crystal, symmetry, case, theory, result
AgCaPd4, #216, "migration of the Pd interstitial, path: the easiest", ML-r²SCAN on a learned potential's paths, migration energy 0.4 eV
Ru(0001) on BaO(001) (rock salt structure), -, -, ML-r²SCAN+rVV10 with HSE06 band edges, n-type Schottky barrier 1.5 eV